| Crystal | Symmetry | System | Functional | Remark | Result |
|---|---|---|---|---|---|
| bilayer TaFe2Te3 | - | - | ML-r2SCAN+rVV10 | this method failed a lab check | work of separation 0.340 J/m² |
| BeFeSiO4 | R3 | neutral O vacancy, O-rich | ML-r2SCAN+U | - | formation energy 6.10 eV |
| orthorhombic GdTeI | No. 62 | - | ML-r2SCAN+rVV10 | - | hole mass 0.67 m_e |
| monoclinic YGe<sub>3</sub>N<sub>3</sub> | No. 5 | - | ML-r²SCAN | - | bulk modulus 94 GPa |